{"compound": "glassy Ti–Hf–Al–Si–O (10.7 at.% Ti, 9 at.% Hf, 7.6 at.% Al, 7.3 at.% Si and 65.4 at.% O)", "method": "ML-r²SCAN with HSE06's shift", "remark": "a learned potential made the glass; this method failed a lab check", "predicted Tauc gap [eV]": 4.39}